ML estimates (not first-principles results):

triclinic PuInBa2O6 (P-1, #2) by ML-r2SCAN (remark: without LO-TO splitting) -> top zone-centre optical mode 715 1/cm
monoclinic TaMgLaCaO6 (P21, #4) by ML-r2SCAN+U (remark: without LO-TO splitting) -> top zone-centre optical mode 794 1/cm